formula, space group, system, functional, migration barrier [eV]
FePd2, I4/mcm, "Pd migration by the interstitial mechanism, path: the easiest", ML-r²SCAN on a learned potential's paths, 0.21
CaNi, "Pm-3m, No. 221", "diffusion of interstitial Ca, path: the easiest", ML-r²SCAN on a learned potential's paths, 0.09
RbCuThSe3, "Cmcm, No. 63", "V_Rb migration, ion charge: 1, path: the easiest", ML-r²SCAN+rVV10 on a learned potential's paths, 0.97
CaCrC, P4/nmm, "C migration by the interstitial mechanism, path: the easiest", ML-r²SCAN on a learned potential's paths, 1.15